ML estimates for real and hypothetical materials

tetragonal Na₃MnCl₅ (sodium manganese chloride) [I4/mcm]
functional: ML-r2SCAN+U+rVV10
F_vib including zero-point energy at 600 K: -185 meV/atom

orthorhombic Ra₂P₂O₇ [Pnma]
functional: ML-r2SCAN meta-GGA
F_vib including zero-point energy at 600 K: -50 meV/atom

tetragonal Nb₃B₂ (niobium boride) [P4/mbm]
functional: ML-r2SCAN meta-GGA
F_vib including zero-point energy at 600 K: -42 meV/atom

tetragonal K₆Sr₃Ag₅S₃F₁₁ [P4/nmm]
functional: ML-r2SCAN meta-GGA
F_vib including zero-point energy at 600 K: -166 meV/atom

triclinic Sr₆Ca₃In₂As₈ (strontium calcium indium arsenide) [P1]
functional: ML-r2SCAN+rVV10
F_vib including zero-point energy at 600 K: -196 meV/atom

K2Be(C2O4)2 [Pnma]
functional: ML-r2SCAN meta-GGA
F_vib including zero-point energy at 600 K: 5 meV/atom

cubic Mn₂FeO₃ (manganese iron oxide) [P2₁3]
functional: ML-r2SCAN meta-GGA
F_vib including zero-point energy at 600 K: -77 meV/atom

tetragonal intermetallic Ca₃Sn₂ [P4₃2₁2]
functional: ML-r2SCAN meta-GGA
F_vib including zero-point energy at 600 K: -197 meV/atom

rhombohedral CaLaAsTe [R3m]
functional: ML-r2SCAN+rVV10
F_vib including zero-point energy at 600 K: -197 meV/atom

tetragonal intermetallic Hf₂In [I4/mcm]
functional: ML-r2SCAN meta-GGA
F_vib including zero-point energy at 600 K: -213 meV/atom

triclinic Hf₇MoO₁₆ (hafnium molybdenum oxide) [P1]
functional: ML-r2SCAN meta-GGA
F_vib including zero-point energy at 600 K: -38 meV/atom

tetragonal LaCrGe (lanthanum chromium germanide) [P4/nmm]
functional: ML-r2SCAN meta-GGA
F_vib including zero-point energy at 600 K: -181 meV/atom

hexagonal Cs₅PaS₅ (cesium protactinium sulfide) [P6₃mc]
functional: ML-r2SCAN+rVV10
F_vib including zero-point energy at 600 K: -233 meV/atom

rhombohedral HgIn₄As₄S [R3m]
functional: ML-r2SCAN+rVV10
F_vib including zero-point energy at 600 K: -197 meV/atom

Zn2TiSnSi2O10 [P-1]
functional: ML-r2SCAN meta-GGA
F_vib including zero-point energy at 600 K: -20 meV/atom

orthorhombic Rb₃MgBr₅ (rubidium magnesium bromide) [Cmm2]
functional: ML-r2SCAN+U+rVV10
F_vib including zero-point energy at 600 K: -258 meV/atom

hexagonal intermetallic TaSn₂ [P6₂22]
functional: ML-r2SCAN meta-GGA
F_vib including zero-point energy at 600 K: -195 meV/atom

WMn3 [Pmmn]
functional: ML-r2SCAN meta-GGA
F_vib including zero-point energy at 600 K: -135 meV/atom

triclinic Cs₂TiSe₂Br₄Cl₆ [P-1]
functional: ML-r2SCAN+rVV10
F_vib including zero-point energy at 600 K: -213 meV/atom

LaPO3 [C2/m]
functional: ML-r2SCAN meta-GGA
F_vib including zero-point energy at 600 K: -52 meV/atom

NbO(AsO4) [P212121]
functional: ML-r2SCAN meta-GGA
F_vib including zero-point energy at 600 K: -32 meV/atom

orthorhombic KMoO₂(AsO₄) [Pnma]
functional: ML-r2SCAN meta-GGA
F_vib including zero-point energy at 600 K: -50 meV/atom

monoclinic BiSbO₄ [P2/c]
functional: ML-r2SCAN+rVV10
F_vib including zero-point energy at 600 K: -61 meV/atom

triclinic Ca₃As₂I₂O₁₃ [P-1]
functional: ML-r2SCAN meta-GGA
F_vib including zero-point energy at 600 K: -53 meV/atom

CuZrF6 [Cmme]
functional: ML-r2SCAN meta-GGA
F_vib including zero-point energy at 600 K: -90 meV/atom

Hf3B2 [P4/mbm]
functional: ML-r2SCAN meta-GGA
F_vib including zero-point energy at 600 K: -102 meV/atom

orthorhombic Mg₂SrP₂ (magnesium strontium phosphide) [C222₁]
functional: ML-r2SCAN meta-GGA
F_vib including zero-point energy at 600 K: -119 meV/atom

Sr3SbAcO3 [P63/mmc]
functional: ML-r2SCAN meta-GGA
F_vib including zero-point energy at 600 K: -152 meV/atom

monoclinic LaAlTeS₂ [Cm]
functional: ML-r2SCAN+rVV10
F_vib including zero-point energy at 600 K: -151 meV/atom

tetragonal ordered Hg₀.₅Cd₀.₅S [I-42d]
functional: ML-r2SCAN+rVV10
F_vib including zero-point energy at 600 K: -199 meV/atom

monoclinic LaInSe₂ (lanthanum indium selenide) [Cm]
functional: ML-r2SCAN+rVV10
F_vib including zero-point energy at 600 K: -224 meV/atom

monoclinic In₂CaTiO₆ (indium calcium titanium oxide) [P2₁/c]
functional: ML-r2SCAN+U
F_vib including zero-point energy at 600 K: -55 meV/atom